# Output of a DFT surrogate for real and hypothetical materials

[ML-r2SCAN+rVV10] Bi [R-3m], dilute Ni solute: enthalpy of dissolution of the solute from its elemental form = 1.80 eV
[ML-r2SCAN+rVV10] monoclinic Rb₂HgI₂Cl₂ [#11]: conduction-band effective mass = 0.58 m_e